{"compound": "Fe4Co8Al3P", "space_group": "P4/mmm, no. 123", "method": "ML-r²SCAN", "electron-phonon resistivity at 300 K [uOhm cm]": 9.0}
{"compound": "Mg2Al6P4O21", "space_group": "C2/c, no. 15", "method": "ML-HSE06", "ΔHf [eV per atom]": -2.85}